Calculated results with some random noise added

With approximate HSE06, we obtain for a complex of Hf in place of one Al atom and N on the O site in α-Al2O3 a complex binding energy for total charge 0 of 0.94 eV.
Calculations on a single Al atom replacing Hf next to substitutional Y on the Hf site in HfO2 (Pca21) with approximate HSE06 yield a transition level for 0/-2 relative to the VBM of 0.93 eV.
With approximate HSE06, we obtain for S on O's site next to Zn on Ga's site in β-Ga2O3 a binding energy of the complex formed via S_O(0) + Zn_Ga(-1) → S_O–Zn_Ga(-1) of -0.1 eV.
Calculations on a complex of a vacant Ge site and a single O vacancy at nearest-neighbour separation in quartz-type GeO2 with approximate HSE06 (remark: the host may rearrange around v_Ge–v_O(0); v_Ge–v_O(0) may not be converged; v_Ge–v_O can rearrange into a lower defect) yield a depth of the 0/-2 level below the CBM of 1.85 eV.